Estimated by a model fitted to DFT

## C2/c Bi2Se3O10(100) on Fd-3m Si(100)
ML-predicted r²SCAN+rVV10 results
interface separation energy: 2.5 J/m²

## R-3m RbTmO2(0001) on P63mc InN(10-10)
ML-predicted r²SCAN+rVV10 results
interface separation energy: 0.7 J/m²

## P4/mmm Ca3BN3(110) covered by Fddd TiSi2(010)
ML-predicted r²SCAN+rVV10 results
remark: this method failed a lab check: work of separation
interface separation energy: 1.8 J/m²

## P41212 TeO2(101) covered by R-3c Ni3C(01-12)
ML-predicted r²SCAN+rVV10 results
remark: this method failed a lab check: work of separation
interface separation energy: 1.7 J/m²

## R-3 BiI3(01-12) covered by Fm-3m GeTe(111)
ML-predicted r²SCAN+rVV10 results
interface separation energy: 0.4 J/m²

## P63mc ZnS(0001)A covered by F-43m GaAs(111)B
ML-predicted r²SCAN+rVV10 results
interface separation energy: 2.1 J/m²

## Pnma Cd2GeAs4(001) covered by P4/mbm Hf3Ge2(100)
ML-predicted r²SCAN+rVV10 results
remark: this method failed a lab check: work of separation
interface separation energy: 2.4 J/m²

## Fm-3m Co2FeAl(110) covered by P-6m2 WC(10-10)
ML-predicted r²SCAN+rVV10 results
interface separation energy: 4.7 J/m²

## Fm-3m CaS(100) on Pca21 CoAsS(010)
ML-predicted r²SCAN+rVV10 results
interface separation energy: 0.7 J/m²

## Fm-3m Cu(111) on Pa-3 SrN2O6(111)
ML-predicted r²SCAN+rVV10 results
remark: this method failed a lab check: work of separation
interface separation energy: 0.5 J/m²

## Fm-3m Co(110) on C2/c Cu6Sn5(001)
ML-predicted r²SCAN+rVV10 results
interface separation energy: 3.1 J/m²

## P21/c Sr2B2O5(001) covered by Fd-3m YRh2(110)
ML-predicted r²SCAN+rVV10 results
remark: this method failed a lab check: work of separation
interface separation energy: 1.5 J/m²

## Pm-3m TmAu(110) on I4/mmm Sr2ZnN2(110)
ML-predicted r²SCAN+rVV10 results
remark: this method failed a lab check: work of separation
interface separation energy: 1.7 J/m²

## P4/mmm SrNb4O6(001) on R-3m KErTe2(10-14)
ML-predicted r²SCAN+rVV10 results
remark: this method failed a lab check: work of separation
interface separation energy: 1 J/m²

## Pd2Si(11−21)/Na(110) interface
ML-predicted r²SCAN+rVV10 results
remark: this method has passed no lab check, and failed one on pairs that react
work of interfacial separation per unit area: 1.5 J/m²

## P63/mmc NiAs(10-11) covered by P-6m2 WN(10-10)
ML-predicted r²SCAN+rVV10 results
interface separation energy: 1.7 J/m²

## P63/mmc V2GaC(0001) covered by P21/m NbSe3(001)
ML-predicted r²SCAN+rVV10 results
interface separation energy: 3.3 J/m²

## Ru(0001) on CoSi(110) (FeSi structure)
ML-predicted r²SCAN+rVV10 results
remark: this method has passed no lab check, and failed one on pairs that react
work of interfacial separation per unit area: 4.1 J/m²

## P21/m ZrTe3(10-1) covered by Pm-3n V3Sb(110)
ML-predicted r²SCAN+rVV10 results
interface separation energy: 3.5 J/m²

## F-43m BN(111)B covered by R-3m B6O(0001)
ML-predicted r²SCAN+rVV10 results
interface separation energy: 4.4 J/m²

## Fm-3m Ni(100) covered by I4/mmm Hf3Te2(001)
ML-predicted r²SCAN+rVV10 results
interface separation energy: 1.6 J/m²

## Pm-3m Ti3InN(100) covered by P4/mcc NbTe4(100)
ML-predicted r²SCAN+rVV10 results
interface separation energy: 1.9 J/m²

## P63/mcm Nb5N6(10-12) covered by I4/mmm NbGa3(101)
ML-predicted r²SCAN+rVV10 results
interface separation energy: 2.7 J/m²

## bixbyite-type In2O3(110)/Pb(111) interface
ML-predicted r²SCAN+rVV10 results
remark: this method failed a lab check: a work of adhesion's change between two substrates
work of interfacial separation per unit area: 1.1 J/m²